Within ML-r2SCAN with HSE06 band edges, a V_B center in tetragonal BBe2NaO4 [I-42m, #121] (growth conditions giving the lowest defect formation energy) (remark: further charges may be stable) is found to have an E_form (E_F at midgap) of 1.2 eV.

Within ML-r2SCAN with HSE06 band edges, Mn on Ti's site in Bi12TiO20 [I23] (in the growth that favours it most) (remark: further charges may be stable) is found to have an E_form (E_F at midgap) of -0.2 eV.

A Ti_Ge center in rhombohedral GeO3Zn [R-3, #148] (growth conditions giving the lowest defect formation energy) was studied in ML-r2SCAN with HSE06 band edges (remark: further charges may be stable), where its E_form (E_F at midgap) equals 0.4 eV.

Ti vacancy in BaTi(AsO4)2 [C2/m] (in the growth that favours it most) was studied in ML-r2SCAN with HSE06 band edges (remark: further charges may be stable), where its E_form (E_F at midgap) equals 6.0 eV.

Within ML-r2SCAN+rVV10 with HSE06 band edges, an Al_Zn center in orthorhombic ordered Hg0.25Zn0.75Te [Pmn21, #31] (growth conditions giving the lowest defect formation energy) (remark: further charges may be stable) is found to have an E_form (E_F at midgap) of 0.4 eV.

A H_i center in orthorhombic ordered Sn0.75Ge0.25O2 [Immm, #71] was studied in an ML model of the study of a defect (r2SCAN, against HSE06's band edges) (remark: further charges may be stable), where its energy of formation of the defect with the Fermi energy at the gap centre, in the growth limit that favours it equals -0.5 eV.

A H_i center in triclinic F12Sb2Sr [P-1, #2] (growth conditions giving the lowest defect formation energy) was studied in ML-r2SCAN+rVV10 with HSE06 band edges (remark: further charges may be stable), where its E_form (E_F at midgap) equals -0.1 eV.

Ni on In's site in In2AsP [I-42d] (in the growth that favours it most) was studied in ML-r2SCAN+rVV10 with HSE06 band edges (remark: further charges may be stable), where its E_form (E_F at midgap) equals 2.0 eV.

Within ML-r2SCAN+rVV10 with HSE06 band edges, a N_Te center in alpha-GaGeTe (growth conditions giving the lowest defect formation energy) (remark: further charges may be stable) is found to have an E_form (E_F at midgap) of 1.7 eV.

Within ML-r2SCAN with HSE06 band edges, a S_F center in hexagonal F3KMg [P63/mmc, #194] (growth conditions giving the lowest defect formation energy) (remark: further charges may be stable) is found to have an E_form (E_F at midgap) of 3.1 eV.

A Mg_In center in rhombohedral Bi3InO6 [R-3, #148] (growth conditions giving the lowest defect formation energy) was studied in ML-r2SCAN with HSE06 band edges (remark: further charges may be stable), where its E_form (E_F at midgap) equals -0.4 eV.

A C_N center in trigonal CaMg2N2 [P-3m1, #164] (growth conditions giving the lowest defect formation energy) was studied in ML-r2SCAN with HSE06 band edges (remark: further charges may be stable), where its E_form (E_F at midgap) equals 2.0 eV.

A Mg_Al center in cubic ordered In0.25Al0.75P [P-43m, #215] (growth conditions giving the lowest defect formation energy) was studied in ML-r2SCAN with HSE06 band edges (remark: further charges may be stable), where its E_form (E_F at midgap) equals 0.5 eV.

Within ML-r2SCAN with HSE06 band edges, a H_i center in tetragonal ordered BeGe0.5Si0.5As2 [I-4, #82] (growth conditions giving the lowest defect formation energy) (remark: further charges may be stable) is found to have an E_form (E_F at midgap) of 2.1 eV.

Within an ML model of the study of a defect (r2SCAN, against HSE06's band edges), a H_i center in sinoite (N2OSi2) (remark: further charges may be stable) is found to have an energy of formation of the defect with the Fermi energy at the gap centre, in the growth limit that favours it of 2.1 eV.

Within ML-r2SCAN+rVV10 with HSE06 band edges, a Sb_Ga center in cubic ordered Ga0.875Al0.125Sb [F-43m, #216] (growth conditions giving the lowest defect formation energy) (remark: further charges may be stable) is found to have an E_form (E_F at midgap) of 1.5 eV.

Within an ML model of the study of a defect (r2SCAN, against HSE06's band edges), Cl on O's site in AgUAsO6 [P21/c] (remark: further charges may be stable) is found to have an energy of formation of the defect with the Fermi energy at the gap centre, in the growth limit that favours it of 1.4 eV.

Ge on As's site in As2SeS2 [P21/c] (in the growth that favours it most) was studied in ML-r2SCAN+rVV10 with HSE06 band edges (remark: further charges may be stable), where its E_form (E_F at midgap) equals 0.9 eV.

S vacancy in Ba2Cu2HfS5 [Pmm2] (in the growth that favours it most) was studied in ML-r2SCAN with HSE06 band edges (remark: further charges may be stable), where its E_form (E_F at midgap) equals 1.4 eV.

An As_In center in cubic AsIn [F-43m, #216] (growth conditions giving the lowest defect formation energy) was studied in ML-r2SCAN+rVV10 with HSE06 band edges (remark: further charges may be stable), where its E_form (E_F at midgap) equals 1.0 eV.

Within ML-r2SCAN with HSE06 band edges, a H_i center in monoclinic C7Y4 [P21/c, #14] (growth conditions giving the lowest defect formation energy) (remark: further charges may be stable) is found to have an E_form (E_F at midgap) of 0.0 eV.

An As_Al center in tetragonal AgAl3As2S2 [P-4m2, #115] (growth conditions giving the lowest defect formation energy) was studied in ML-r2SCAN with HSE06 band edges (remark: further charges may be stable), where its E_form (E_F at midgap) equals 1.5 eV.

Within ML-r2SCAN with HSE06 band edges, a Se_i center in orthorhombic AgBe9LaMg3Se14 [P212121, #19] (growth conditions giving the lowest defect formation energy) (remark: further charges may be stable) is found to have an E_form (E_F at midgap) of 1.7 eV.

A Sn_Bi center in alpha-Bi2Mo3O12 was studied in an ML model of the study of a defect (r2SCAN, against HSE06's band edges) (remark: further charges may be stable), where its energy of formation of the defect with the Fermi energy at the gap centre, in the growth limit that favours it equals 1.2 eV.